Values estimated by a neural network (not first-principles results).

| Compound | Symmetry | Theory | Bulk modulus B_0 [GPa] |
|---|---|---|---|
| ZrCo4Ge3Pd8O24 | P2/m | ML-r²SCAN+U | 205 |
| MnZr | Cmcm | ML-r²SCAN | 78 |
| Na3TiF6 | P21 | ML-r²SCAN+U | 45.4 |
| Zr4CSb5 | C2/m | ML-r²SCAN+rVV10 | 71 |
| Hf8CaS16 | P-3m1 | ML-r²SCAN+rVV10 | 40.3 |
| Al2Ni5Ge | I4/mmm | ML-r²SCAN | 191 |
| CsTm(SeO3)Cl2 | Cc | ML-r²SCAN+U | 26.2 |
| AcTbC | R3m | ML-r²SCAN+D4 | 45.9 |